These calculated values have been blurred a little, so none is exact

| Formula | Symmetry | Case | Theory | Remark | Result |
|---|---|---|---|---|---|
| ZnSe | F-43m | Si migration by the interstitial mechanism, zinc-blende, charge +2 | approximate r2SCAN | - | 3D migration energy barrier Em 0.35 eV |
| rutile tin(IV) oxide | P42/mnm | interstitial F diffusion, 1- charge state | approximate r2SCAN | - | barrier to migration in the [0 0 1] direction 0.36 eV |
| gallium(III) antimonide (GaSb) | - | interstitial In diffusion, 1+ charge state | approximate HSE06 | - | 3D migration energy barrier Em 1.5 eV |
| cadmium(II) telluride (CdTe) | - | interstitial F diffusion, 1- charge state | approximate HSE06 | - | 3D migration energy barrier Em 0.26 eV |
| zinc blende ZnS | F-43m | interstitial N diffusion, 1+ charge state, unpaired electrons: 2 | approximate HSE06 | If the spin changes on the way, to 0 unpaired electrons, the barrier in r2SCAN could be as low as 1.32 eV; If the spin changes on the way, to 0 unpaired electrons, the barrier in HSE06 could be as low as 1.35 eV; In r2SCAN, in the smaller cell, this record's own spin lies at only 1.59 eV at the highest saddle of the path with 0 unpaired electrons | 3D migration energy barrier Em 1.73 eV |
| wolfram (W) | - | interstitial H diffusion | approximate r2SCAN | - | 3D migration energy barrier Em 0.09 eV |
| 4H-carborundum | P63mc | diffusion of the P_Si-V_Si complex, 1+ charge state | approximate HSE06 | The program warned of excitonic_instability at the lowest form or on the highest hop, so an electronic state may not be the lowest; At the highest saddle the closed shell isn't the lowest electronic state; If the spin changes on the way, to 2 unpaired electrons, the barrier in r2SCAN could be as low as 5.53 eV; If the spin changes on the way, to 2 unpaired electrons, the barrier in HSE06 could be as low as 6.24 eV | 2D migration barrier in the (0 0 1) plane 6.8 eV |
| gallium monoarsenide (GaAs) | - | interstitial Ru diffusion, 2+ charge state | approximate r2SCAN | At the highest saddle the closed shell isn't the lowest electronic state; If the spin changes on the way, to 2 unpaired electrons, the barrier in r2SCAN in the smaller cell could be as low as 1.29 eV; If the spin changes on the way, to 4 unpaired electrons, the barrier in r2SCAN in the smaller cell could be as low as 1.36 eV | 3D migration energy barrier Em 1.65 eV |
| orthorhombic yttrium(III) fluoride | Pnma | interstitial Hf diffusion, 2+ charge state | approximate r2SCAN | At the highest saddle the closed shell isn't the lowest electronic state | barrier to migration in the [0 1 0] direction 1.06 eV |
| anatase titanium(IV) oxide | I41/amd | interstitial P diffusion, 5+ charge state | approximate HSE06 | - | 3D migration energy barrier Em 2.74 eV |
| cuprite red copper oxide | Pn-3m | interstitial Br diffusion, 1- charge state | approximate r2SCAN | The lowest form's or the saddle's largest moves, in the smaller cell and then in HSE06, add up to over 0.8 Å, so HSE06's value is less sure | 3D migration energy barrier Em 0.42 eV |
| gallium monophosphide (GaP) | - | interstitial Cu diffusion, 1+ charge state | approximate HSE06 | - | 3D migration energy barrier Em 0.46 eV |